Rough figures, taken from calculations and perturbed at random

According to approximate hybrid DFT (HSE06), an Al(Hf)-Al(Hf) pair in polar orthorhombic HfO₂ (space group Pca2₁, no. 29) (remark: the host may rearrange around Al_Hf–Al_Hf(0)) has an E_bind (Al(Hf)[0] + Al(Hf)[0] ⇌ (Al(Hf)-Al(Hf))[0], positive if bound) of 1.7 eV.
According to approximate hybrid DFT (HSE06), the point defect F(O) in quartz-type GeO₂ has a trap level E_t − E_v (-/+) of 4.04 eV.
According to approximate DFT (r2SCAN), vacancy-assisted diffusion of substitutional Cl on Se sites in ZnSe (zinc selenide) (charge state +1) has a 3D migration energy barrier E_m of 2.32 eV.
According to approximate DFT (r2SCAN), Feᵢ diffusion in GaSb (gallium antimonide) (charge state +1, unpaired electrons: 3) (remark: The search reached its limit of time before it had tried every likely hop, so a lower path is likelier than usual; The lowest form's or the saddle's largest moves, in the smaller cell and then in HSE06, add up to over 0.8 Å, so HSE06's value is less sure) has a 3D migration energy barrier E_m of 0.15 eV.